> what's the room-temperature ML-estimated direct gap of Ba4Na3Zn2WN7?
2.69 eV